# ML estimates for materials that may not exist

Calculations on monolayer PbI2 on Cu(111) with ML-r²SCAN+rVV10 with HSE06 band edges (remark: this method failed a lab check) yield a Schottky barrier Φ$_n$ of -0.14 eV.
Calculations on triclinic C$_7$H$_{13}$O$_8$N in P1, triclinic with ML-r²SCAN+rVV10 yield a hole effective mass m$_h$* of 9.5 m₀.
Calculations on Se-Si-Ga-Ge glass (34 at.% Si, 11 at.% Ga and 6 at.% Ge, balance Se) with ML-r²SCAN+D3 (remark: a learned potential made the glass) yield a form. energy of -0.31 eV per atom.
Calculations on the (001) tetragonal Ce$_2$MgNi$_2$ surface in P4/mbm, tetragonal with ML-RPBE yield an OH adsorption energy (RPBE) of -1.84 eV.
With ML-HSE06 with spin–orbit coupling, we obtain for Ge0.96875Sn0.03125/Ge on GaAs(001) (remark: this method failed a lab check) a conduction band offset ΔE$_c$ (positive if lower in Ge$_{0.96875}$Sn$_{0.03125}$) of 0.05 eV.
Calculations on triclinic C$_6$H$_3$BrF$_5$N in P$\bar{1}$, triclinic with ML-r²SCAN+rVV10 yield a hole effective mass m$_h$* of 7.5 m₀.
With ML-r²SCAN+rVV10, we obtain for monoclinic CsKTiSe$_3$ in C2/m, monoclinic a hole effective mass m$_h$* of 2.25 m₀.
With ML-r²SCAN+rVV10, we obtain for monoclinic Sr$_2$PaCl$_8$ in C2/m, monoclinic a bulk elastic modulus of 30.1 GPa.